Crystal	Symmetry	Method	Maximum plasma frequency [eV]
PtGe	P3_221	ML-r²SCAN	4.00
Ba2Pt6SiB	R-3m	ML-r²SCAN	3.39
Ti2Pb	Pnma	ML-r²SCAN	1.59
Sr4Ag3Zn	Pmm2	ML-r²SCAN	4.39
DyGaAl	P-6m2	ML-r²SCAN	5.55
ZrTi2B6	Immm	ML-r²SCAN	4.31
Au4GeSn5	Cm	ML-r²SCAN	6.01
Sc2Fe2Co10Re3Si5	Pmm2	ML-r²SCAN	2.33
Sr4Ag3In	R-3m	ML-r²SCAN	3.85
Sr4Cu3As	Pmm2	ML-r²SCAN	3.20
Ag3Au2	P-1	ML-r²SCAN	8.08
CeMg2Ni9	R-3m	ML-r²SCAN	2.89